Estimates, from a fitted model

# ML-estimated highest zone-centre phonon frequency [cm⁻¹]; ML-estimated formation enthalpy [eV/atom]
NaSiNO = 1081, -2.0
Te2PdI = 190, -0.27
FeI3 = 214, -0.30
NaBaC2 = 1718, -0.09
RbBaAs = 142, -0.9
Bi4Te2.85S0.15 = 160, -0.16
K3SmBr6 = 187, -2.1
Nd2.96Pr0.04GeN0.91O0.08 = 372, -1.2
Sm3Ta6FeO21 = 885, -3.2
YPSe3.6S0.4 = 509, -1.0
HoI4Cl3 = 298, -1.2
P1 KV2Er3O10 = 905, -3.2
KLa0.2Sm0.8W2O8 = 922, -2.7
Sm5CdGe2 = 172, -0.68
Li2MnPbS4 = 402, -0.9
Li6Ta2SnS9 = 450, -1.3
Mn0.83Fe0.17SeO3 = 838, -1.4
RhNO4 = 1438, -0.45
CsCa6N3F4 = 552, -2.4
Li6Co3Si3CS14 = 785, -1.0
SrZrSb2 = 192, -1.0
NaVOF4 = 976, -2.8
EuH2Si0.6C1.4O6 = 2373, -2.1
K2RbGa0.99Ag0.01F6 = 555, -3.1